Estimated by a model fitted to DFT

{"formula": "beta-Si3N4", "sg": "P63/m", "case": "B replacing a Si atom paired with Te substituting for N", "xc": "ML-HSE06", "binding energy for B_Si(0) + Te_N(+1) → B_Si–Te_N(+1) [eV]": 2.24}
{"formula": "Hf0.5Zr0.5O2 in hafnia's polar orthorhombic form, with Hf and Zr in alternate (001) planes", "case": "Ca on Hf's site next to Y on Hf's site", "xc": "surrogate HSE06", "complex binding energy, Ca_Hf(0) + Y_Hf(0) → Ca_Hf–Y_Hf(0) [eV]": 0.61}
{"formula": "bixbyite In2O3", "sg": "Ia-3", "case": "F_O-Sb_In pair", "xc": "ML-predicted HSE06", "complex binding energy for total charge +1 [eV]": -0.49}
{"formula": "rutile SnO2", "case": "Mo occupying one Sn site directly beside Ti occupying one Sn site", "xc": "ML-predicted HSE06", "binding energy of the complex formed via Mo_Sn(+2) + Ti_Sn(0) → Mo_Sn–Ti_Sn(+2) [eV]": 0.26}